Estimated by a model fitted to DFT

| formula | functional | remark | interfacial work of separation [J m⁻²] |
|---|---|---|---|
| cubic SrTiO$_3$ (100)/tetragonal Cu$_2$ZnSnSe$_4$ (100) stack | ML-r2SCAN+rVV10 | - | 0.42 |
| cubic Ir (100)/hexagonal Hf (0001) stack | ML-r2SCAN+rVV10 | - | 7.04 |
| orthorhombic Co$_2$Si (001)/cubic TaIr$_3$ (111) stack | ML-r2SCAN+rVV10 | - | 4.65 |
| fcc Au (100)/fcc Cu (100) stack | ML-r2SCAN+rVV10 | - | 3.11 |
| α-Ta (111)/hexagonal MoTe$_2$ (0001) stack | ML-r2SCAN+rVV10 | this method failed a lab check: work of separation | 1.42 |
| hexagonal TiSe (10$\bar{1}$0)/orthorhombic Si$_2$CN$_4$ (100) stack | ML-r2SCAN+rVV10 | this method failed a lab check: work of separation | 1.2 |
| P63/m Si3N4(10-10) on Ia-3 AgSbF6(110) | ML-r2SCAN+rVV10 | - | 1.89 |
| hexagonal Ti (10$\bar{1}$0)/cubic NaF (100) stack | ML-r2SCAN+rVV10 | this method failed a lab check: work of separation | 0.74 |
| perovskite YScO$_3$ (001)/mullite-type Bi$_2$Al$_4$O$_9$ (010) stack | ML-r2SCAN+rVV10 | - | 0.63 |
| AuCu3-type TmIn$_3$ (110)/rock-salt CdO (100) stack | ML-r2SCAN+rVV10 | this method failed a lab check: work of separation | 1.74 |
| tetragonal NbAs (001)/ε-Cu$_{15}$Si$_4$ (100) stack | ML-r2SCAN+rVV10 | - | 4.01 |
| interface between V (110) and SrMoO$_4$ (112) | ML-r2SCAN+rVV10 | this method failed a lab check: a work of adhesion's change between two substrates | 2.24 |
| Fm-3m ScSb(100) on F-43m InP(100) | ML-r2SCAN+rVV10 | this method failed a lab check: work of separation | 1.31 |
| interface between NiAl (110) and β-gallia-structured Al$_2$O$_3$ (100) | ML-r2SCAN+rVV10 | this method failed a lab check: a work of adhesion's change between two substrates | 0.55 |
| tetragonal Ba$_2$ZnN$_2$ (001)/hexagonal PrBr$_3$ (10$\bar{1}$1) stack | ML-r2SCAN+rVV10 | - | 0.48 |
| η′-Cu$_6$Sn$_5$ (100)/cubic ZnSe (110) stack | ML-r2SCAN+rVV10 | this method failed a lab check: work of separation | 0.67 |